Estimated by a model fitted to DFT

## BeSe (110) covered by Cr (111)
estimated r2SCAN+rVV10 results
remark: this method failed a lab check: work of separation
ideal work of separation: 1.2 J m⁻²